Surrogate-model predictions

We ran ML-r2SCAN+rVV10 on the Sc(0001)/O-terminated PtCoO2(0001) interface (remark: this method has passed no lab check, and failed one on pairs that react) and found that its separation work is 6.4 J/m².
When R-3c Zr3O(0001) on P-3m1 Ta2C(0001) is calculated with ML-r2SCAN+rVV10, the ideal work of separation (W_sep) is 5.1 J/m².
When P43212 Cu2S(100) on Fd-3m Ge(110) is calculated with ML-r2SCAN+rVV10, the ideal work of separation (W_sep) is 0.9 J/m².
We ran ML-r2SCAN+rVV10 on the Y(0001)/B-terminated ReB2(0001) interface (remark: this method has passed no lab check, and failed one on pairs that react) and found that its separation work is 3.8 J/m².
When I4/mmm MoSi2(001)/Pnma Sr3GeO(010) is calculated with ML-r2SCAN+rVV10 (remark: this method failed a lab check: work of separation), the ideal work of separation (W_sep) is 1.8 J/m².
We ran ML-r2SCAN+rVV10 on R-3 MgPdF6(01-12)/I4/mmm Li2CN2(101) and found that its ideal work of separation (W_sep) is 0.7 J/m².
When I-42m Zr3GeO8(101)/I4_1/amd ScVO4(100) is calculated with ML-r2SCAN+rVV10, the ideal work of separation (W_sep) is 1 J/m².
When Pnma Cr3C(001)/R-3m RbLuS2(0001) is calculated with ML-r2SCAN+rVV10 (remark: this method failed a lab check: work of separation), the ideal work of separation (W_sep) is 0.5 J/m².
We ran ML-r2SCAN+rVV10 on P6/mmm LaZn5(0001)/Im-3m Na(110) and found that its ideal work of separation (W_sep) is 1.2 J/m².
We ran ML-r2SCAN+rVV10 on Pm-3m Sr3SnO(100)/R-3 MgTiO3(10-14) (remark: this method failed a lab check: work of separation) and found that its ideal work of separation (W_sep) is 1.2 J/m².
We ran ML-r2SCAN+rVV10 on Pm-3m TbMg(111)/R-3m HgIn(01-12) and found that its ideal work of separation (W_sep) is 2.3 J/m².
We ran ML-r2SCAN+rVV10 on Cmcm Ta3N5(001)/Cmce P(010) and found that its ideal work of separation (W_sep) is 0.5 J/m².